Learned estimates of DFT results for possibly hypothetical materials

When Zr2CrNi8 (C2/m) is calculated with ML-DFT (r2SCAN), the estimated band gap is 0.0 eV.
When the TaN(110)/single-layer GaTe contact is calculated with ML-r2SCAN+rVV10, the unrelaxed work of separation is 1.6 J/m².
When MnRhZn2 (103) (I4/mmm) is calculated with ML-DFT (r2SCAN), the work function is 4.3 eV.
We ran ML-DFT (r2SCAN) on Y4CuO7 (C2/m) (remark: without LO-TO splitting) and found that its top optical phonon is 627 cm⁻¹.
When paired Cr-on-Mg and Mg-on-Cr antisites in Mg2CrZn5C2 (P4/mbm) (charge: 0) is calculated with ML-DFT (r2SCAN), the energy to exchange two nearby atoms is 0.8 eV.
We ran ML-r2SCAN+rVV10 on ZnGa12As2Te13 (Cm) and found that its shear modulus is 21 GPa.
We ran ML-HSE06 + spin-orbit coupling on Al0.0625Ga0.9375As0.75P0.25/Si0.09375Ge0.90625 on GaAs(110) (remark: this method failed a lab check) and found that its electron barrier from the first layer into the second is -0.1 eV.
We ran ML-DFT (r2SCAN) on Sc4PtGeO (Cmcm) and found that its plasma frequency is 1.5 eV.
We ran ML-DFT (r2SCAN) on BiSnO (R3) and found that its bulk modulus is 24 GPa.
We ran ML-DFT (r2SCAN) on La5RuGe2 (Cmcm) and found that its bulk modulus is 49 GPa.
We ran ML-r2SCAN+rVV10 on I-42d CdSnAs2(101) on F-43m BAs(110) (remark: this method failed a lab check) and found that its work of separation is 0.9 J/m².
When La2HfN2S2 (I41/acd) is calculated with ML-DFT (r2SCAN), the static permittivity is 35.
When the a-Si0.8Sc0.2O2–GaN interface is calculated with ML-r2SCAN with hybrid band edges (remark: a learned potential made the glass; this method failed a lab check), the electron barrier is 3.8 eV.
We ran ML-DFT (r2SCAN) on Na2HgGeSe4 (301) (I-42m) and found that its surface energy is 0.3 J/m².
We ran ML-r2SCAN+rVV10 on La4ScTiNiSb6 (R-3m) and found that its estimated band gap is 0.0 eV.
When P31c Ge3N4(10-10) on P63/m Si3N4(10-10), fit 3 is calculated with ML-r2SCAN+rVV10 (remark: this method failed a lab check), the work of separation is 2.9 J/m².
When Mg4Pt4In3Ru (001) (Cc) is calculated with ML-r2SCAN+rVV10, the work function is 4.2 eV.
When amorphous Sb78Ta14Ti8 oxynitride with 30% N is calculated with ML-DFT (r2SCAN) (remark: a learned potential made the glass), the estimated gap with tail states is 2.0 eV.
When the Ni(111)/single-layer h-BN contact is calculated with ML-r2SCAN+rVV10, the unrelaxed work of separation is 0.8 J/m².
We ran ML-HSE06 + spin-orbit coupling on MgS/Zn0.8125Mg0.1875S0.25Se0.75 on GaAs(001) (remark: this method failed a lab check) and found that its electron barrier from the first layer into the second is -0.5 eV.
When paired Ti-on-Si and Si-on-Ti antisites in titanium orthosilicate (I41/a) (charge: 0) is calculated with ML-DFT (r2SCAN), the energy to exchange two nearby atoms is 0.7 eV.
We ran ML-hybrid DFT (HSE06) on BaSrSn2Pb2F12 (P-4b2) and found that its electronic permittivity is 2.9.
We ran ML-DFT (r2SCAN) on Sr2Pt2Ga (Immm) and found that its estimated band gap is 0.0 eV.
We ran ML-DFT (r2SCAN) on RbNa7Y7ZrRh8 (R3m) and found that its shear modulus is 12 GPa.
When P-4m2 InGaAs2(100) [zincblende (110)] on Pmmn Cu3Sn(100) is calculated with ML-r2SCAN+rVV10 (remark: this method failed a lab check), the work of separation is 1.4 J/m².
We ran ML-r2SCAN+rVV10 on Fm-3m Co2FeSi(110) on Cmcm SnSe(010) (remark: this method failed a lab check) and found that its work of separation is 1.3 J/m².
We ran ML-r2SCAN+rVV10 on amorphous Te76Mo24 (remark: a learned potential made the glass) and found that its Young's modulus is 27 GPa.
We ran ML-DFT (r2SCAN) on La24Cu3Ru8PtRh4 (10-14) (R3) and found that its adsorption energy of H by r2SCAN is -0.9 eV.
We ran ML-hybrid DFT (HSE06) on YZr2AsO8 (I-4) and found that its estimated band gap is 5.3 eV.
We ran ML-r2SCAN+rVV10 with HSE06 band edges on P63/mmc Cd(0001) on Fm-3m K2Te(111) (remark: this method failed a lab check) and found that its electron barrier is 0.9 eV.
When amorphous Fe60Hf29Co6Si5 is calculated with ML-DFT (r2SCAN) (remark: a learned potential made the glass), the formation energy is -0.1 eV/atom.
When Pt16Sn15S17 (R3) is calculated with ML-DFT (r2SCAN), the energy of formation is -0.6 eV per atom.